Surrogate-model predictions

surrogate r2SCAN+rVV10 predicts that cubic Nb₃Pt(110)/cubic NiAl(110) has an interfacial work of separation of 3.87 J/m^2.
surrogate r2SCAN+rVV10 gives tetragonal Hf₂Ge(112)/hexagonal BeO(0001)A (remark: this method failed a lab check: work of separation) an interfacial work of separation of 2.38 J/m^2.
surrogate r2SCAN+rVV10 gives fcc Au(111)/trigonal Sc₂C(0001) an interfacial work of separation of 3.47 J/m^2.
surrogate r2SCAN+rVV10 gives cubic ZrRh₃(111)/hexagonal InGaO₃(0001) (remark: this method failed a lab check: work of separation) an interfacial work of separation of 2.08 J/m^2.
surrogate r2SCAN+rVV10 predicts that tetragonal Nb₃Si₂(100)/cubic Rb₂PtCl₆(100) (remark: this method failed a lab check: work of separation) has an interfacial work of separation of 1.77 J/m^2.
surrogate r2SCAN+rVV10 predicts that bcc Cr(100)/orthorhombic LaAsTe(101) (remark: this method failed a lab check: work of separation) has an interfacial work of separation of 1.52 J/m^2.
surrogate r2SCAN+rVV10 gives Fd-3m LaRu2(100) on Pnnm CrB4(101) an interfacial work of separation of 3.76 J/m^2.
surrogate r2SCAN+rVV10 gives hexagonal ScB₂(112̄0)/trigonal SrMg₂As₂(101̄1) (remark: this method failed a lab check: work of separation) an interfacial work of separation of 1.41 J/m^2.
surrogate r2SCAN+rVV10 gives cubic CoSi₂(111)/cubic Co₂MnSi(111) an interfacial work of separation of 6.04 J/m^2.
surrogate r2SCAN+rVV10 predicts that bcc Mo(110)/hexagonal TiB₂(101̄1) has an interfacial work of separation of 4.72 J/m^2.
surrogate r2SCAN+rVV10 gives orthorhombic Ru₅Si₃(010)/tetragonal CoPt(100) an interfacial work of separation of 4.17 J/m^2.
surrogate r2SCAN+rVV10 gives Pm-3m TbMg(100) on I4/mmm TiAl3(001) an interfacial work of separation of 2.97 J/m^2.
surrogate r2SCAN+rVV10 predicts that cubic SrHg(100)/cubic ZrMo₂(111) has an interfacial work of separation of 2.71 J/m^2.
surrogate r2SCAN+rVV10 gives Pm-3n W(100) on Fm-3m ThO2(111) (remark: this method failed a lab check: work of separation) an interfacial work of separation of 2.03 J/m^2.
surrogate r2SCAN+rVV10 predicts that I4/mmm Sr2TiO4(110) on Cmcm KCuO2(010) has an interfacial work of separation of 0.26 J/m^2.
surrogate r2SCAN+rVV10 predicts that rock-salt HoS(100)/cubic CdF₂(110) (remark: this method failed a lab check: work of separation) has an interfacial work of separation of 2.06 J/m^2.